Surrogate-model predictions

crystal	system	method	result
3C-SiC	nearest-neighbor pair of an extra, interstitial Be atom and substitutional P on the Si sublattice	estimated HSE06	energy lowering upon pairing, P_Si(+1) + Be_i(0) → P_Si–Be_i(+1) 0.25 eV
monoclinic HfO2	substitutional W on the Hf site immediately neighbouring one Li atom in an interstitial position	ML-estimated HSE06	pair binding energy at total charge +2 -0.05 eV